Estimates from a network trained on simulations for possibly hypothetical materials (not calculations).

We ran ML-r2SCAN+rVV10 with HSE06 band edges on cubic Ge(100) contacted by cubic MgAu(111) (remark: this method failed a lab check) and found that its Φ_Bn is 0.65 eV.